Surrogate-model predictions

formula	theory	remark	result
interface between Ag (001) and wolframite-type MgWO4 (010)	surrogate r2SCAN+rVV10	this method failed a lab check: a work of adhesion's change between two substrates	work of interfacial separation per unit area 0.58 J/m²
cubic VH2 (110) grown on rhombohedral Ca2AsI (0001)	surrogate r2SCAN+rVV10	this method failed a lab check: work of separation	interface separation energy 0.33 J/m²
hexagonal LiPd (10-10) grown on cubic K2SiF6 (110)	surrogate r2SCAN+rVV10	this method failed a lab check: work of separation	interface separation energy 0.51 J/m²
interface between CoAl (110) and B-type pentoxide-type Ta2O5 (111)	surrogate r2SCAN+rVV10	this method failed a lab check: a work of adhesion's change between two substrates	work of interfacial separation per unit area 1.29 J/m²
fcc Ag (100) grown on hexagonal TiB2 (10-12)	surrogate r2SCAN+rVV10	-	interface separation energy 2.37 J/m²
orthorhombic Pt2Ge3 (100) grown on orthorhombic Na2PtO2 (011)	surrogate r2SCAN+rVV10	this method failed a lab check: work of separation	interface separation energy 0.88 J/m²
orthorhombic TiSi (110) grown on cubic BaF2 (110)	surrogate r2SCAN+rVV10	this method failed a lab check: work of separation	interface separation energy 0.72 J/m²
cubic V3Sn (100) grown on orthorhombic CsS (101)	surrogate r2SCAN+rVV10	this method failed a lab check: work of separation	interface separation energy 1.6 J/m²
Fm-3m PbSe(100) on Pm-3m BaZrO3(100)	surrogate r2SCAN+rVV10	-	interface separation energy 1.13 J/m²
P6/mmm HfB2(10-11) on P6/mmm YCu5(10-10)	surrogate r2SCAN+rVV10	-	interface separation energy 2.85 J/m²
marcasite-type CuSe2 (101) grown on cubic NaF (100)	surrogate r2SCAN+rVV10	this method failed a lab check: work of separation	interface separation energy 0.25 J/m²
cubic V3Ge (110) grown on tetragonal Nb4O5 (100)	surrogate r2SCAN+rVV10	-	interface separation energy 4.44 J/m²
P63/mcm Nb5N6(10-10) on Pm-3m K3AuO(100)	surrogate r2SCAN+rVV10	this method failed a lab check: work of separation	interface separation energy 1.96 J/m²
trigonal TiSe2 (0001) grown on cubic ZnGa2O4 (111)	surrogate r2SCAN+rVV10	this method failed a lab check: work of separation	interface separation energy 0.82 J/m²
P2/c ZnWO4(110) on I41/a BaWO4(101)	surrogate r2SCAN+rVV10	-	interface separation energy 0.75 J/m²
trigonal SiTe2 (0001) grown on enargite-type Cu3PSe4 (010)	surrogate r2SCAN+rVV10	this method failed a lab check: work of separation	interface separation energy 0.28 J/m²
orthorhombic Cu3Sn (100) grown on cubic BeSe (110)	surrogate r2SCAN+rVV10	this method failed a lab check: work of separation	interface separation energy 0.48 J/m²
Fm-3m Co(100) on C2/c Ta2O5(110)	surrogate r2SCAN+rVV10	this method failed a lab check: work of separation	interface separation energy 1.15 J/m²
Pm-3m FeCo(110) on Fm-3m Na2S(111)	surrogate r2SCAN+rVV10	this method failed a lab check: work of separation	interface separation energy 0.51 J/m²
interface between Y (0001) and rutile-type MgF2 (100)	surrogate r2SCAN+rVV10	this method failed a lab check: a work of adhesion's change between two substrates	work of interfacial separation per unit area 0.79 J/m²
bcc Nb (110) grown on hexagonal Pr (0001)	surrogate r2SCAN+rVV10	-	interface separation energy 2.73 J/m²
trigonal SrZn2P2 (10-11) grown on rhombohedral BiI3 (01-12)	surrogate r2SCAN+rVV10	-	interface separation energy 0.39 J/m²
interface between Li (110) and scheelite-type SrMoO4 (001)	surrogate r2SCAN+rVV10	this method failed a lab check: a work of adhesion's change between two substrates	work of interfacial separation per unit area 1.23 J/m²
Fm-3m Co2FeAl(110) on P-6m2 NbN(10-10)	surrogate r2SCAN+rVV10	-	interface separation energy 2.78 J/m²